However they are worded, all statements below give machine-learned estimates of the named method's results, not calculations or measurements. Some random noise has been added.

We report the estimated r2SCAN work of separation (relaxed separated slabs minus the joined interface, per unit area, with the impurity on its preferred side) for Ir(111)/B-type pentoxide-type Ta2O5(111) with S at 1/4 monolayer coverage between film and substrate (remark: not checked against measurements) as 0.03 J/m2.
Using estimated r2SCAN+rVV10, we find that the work of separation (relaxed, with the impurity staying on whichever surface gives the lower energy) for Ag(001) deposited over 8.0 atoms of O per square nanometre on W-ended WC(0001) (tungsten carbide structure) (remark: this method has passed no lab check, and failed one on pairs that react) is 1.2 J/m².
The estimated r2SCAN relaxed work of separation for the Al(111)-on-Hf-ended aluminium diboride-type HfB2(0001) interface carrying 3.4e14 B atoms per square centimetre (remark: not checked against measurements) is 3.9 J/m2.
Checked the estimated r2SCAN relaxed work of separation (cost per unit area of detaching the film, with the impurity on the more favourable face) for a film of Cr(110) on LiTaO3(10-10) (lithium niobate structure) with 9.9e14 S atoms per square centimetre at the interface (remark: not checked against measurements) and got 0.2 J/m2.
